Formula & Symmetry & System & Method & Remark & Result \\
\hline
DyFe6B4 & P6/mmm & - & ML-r2SCAN, quasi-harmonic to first order & - & direction-averaged linear expansion coefficient α$_{L}$(300 K) computed with the r2SCAN functional 8.1 ppm/°C \\
Mn$_{2}$Co$_{3}$Al & P$\bar{3}$m1, #164 & (10$\bar{1}$0)-oriented surface & ML-r2SCAN meta-GGA & - & work function Φ 4.23 eV \\
AsGa$_{4}$AlTe$_{8}$ & P$\bar{4}$2m, #111 & (101)-oriented surface, from the bulk band edges & ML-r2SCAN+rVV10 & - & ionization energy 5.18 eV \\
AlSbO$_{3}$ & R3m, #160 & - & ML-HSE06+D3 & - & ΔE$_{f}$ -2.19 eV per atom \\
KLaAu$_{2}$As$_{2}$S$_{6}$ & Pmn2$_{1}$, #31 & (120)-oriented surface & ML-BEEF-vdW, on RPBE's structures & - & ΔE$_{ads}$ of H* (DFT, BEEF-vdW) 0.18 eV \\
Pm-3m CoAl(110) on I4/mmm TiGa3(001), fit 4 & - & - & ML-r2SCAN+rVV10 & this method failed a lab check & ideal work of separation (W$_{sep}$) 3.68 J/m^2 \\
La$_{4}$ScBi$_{3}$O$_{12}$ & P3m1, #156 & neutral La vacancy defect (v$_\text{La}$), La-rich conditions & ML-r2SCAN+U & - & E$_{f}$ 10.80 eV \\
BaS(100) (Fm$\bar{3}$m) on an YVO$_{4}$(110) (I4$_{1}$/amd) substrate & - & - & ML-r2SCAN+rVV10 & this method failed a lab check & ideal work of separation (W$_{sep}$) 0.47 J/m^2 \\